These notes report only estimates from a machine-learned model of what the named methods would give, not calculations or measurements. Some random noise has been added.

Next is the Pd(111)/X2 oxyorthosilicate-type Y2SiO5(001) stack with 8.3 atoms/nm² of N between the layers (remark: not checked against measurements), where surrogate r2SCAN puts the relaxed separation work (lower of the values for leaving the impurity on the film or on the substrate) at 0.1 J/m².
Next is an extra Au atom between lattice sites as a nearest neighbour of one Cr atom in an interstitial position in polar orthorhombic HfO2, where surrogate HSE06 puts the neutral complex binding energy at about 3.3 eV.
Property: binding energy (separated minus paired, all defects neutral); system: the nearest-neighbour pair of an extra H atom between lattice sites and Bi on the Sc sublattice in Sc2O3 (Ia-3); surrogate HSE06 value: 0.9 eV.
For the 1NN complex of La on the Si sublattice with a vacant O site in ZrSiO4, we find the surrogate HSE06 binding energy (separated minus paired, all defects neutral) to be 6.8 eV.
Turning to one N atom in place of a host S atom immediately neighbouring the Fe_i defect in ZnS, the surrogate HSE06 pair binding energy (neutral charge states, negative if unbound) amounts to 3.39 eV.
Applied to a complex of Cl on the Si sublattice and Li substituting for Si at nearest-neighbour separation in Si (Fd-3m), surrogate HSE06 gives the neutral-state binding energy as about 3.61 eV.
The surrogate r2SCAN+rVV10 result for the relaxed work of separation (impurity left on the energetically preferred surface) of an interface holding 7.6e14 atoms/cm² of F between Cu(001) and TiO2-ended cubic perovskite-type BaTiO3(001) (remark: this method failed a lab check: a work of adhesion's change between two substrates) is 1.25 J/m².
Based on surrogate HSE06, the incremental binding energy (separate cluster and interstitial minus the combined complex, all neutral) for the vacancy-centred InV cluster in Ge (Fd-3m) after capturing the Hf_i defect is estimated at about 2.5 eV.
In surrogate r2SCAN, the work of separation associated with the Au(111)/zinc blende-type SiC(110) interface after the addition of 6.4 atoms/nm² of C (remark: not checked against measurements) is about 0.52 J/m².
The table lists the surrogate HSE06 pair binding energy (energy of the isolated neutral defects minus that of the neutral pair) for Si with Ru at a site normally held by Si sitting right next to the B interstitial as about 2.6 eV.
The defect-pair binding energy (all species neutral, positive for attraction) obtained with surrogate HSE06 for a pair of adjacent defects in silicon comprising the Ga-on-Si substitution and an extra S atom between lattice sites is 0.36 eV.
